Machine-learning estimates, not calculations

Task: estimate the ML-predicted HSE06 result for an extra O atom between lattice sites next to Be substituting for C in 4H-SiC in P63mc (remark: shallow levels aren't counted).
Answer: (0/-1) level measured from the valence band maximum 1.92 eV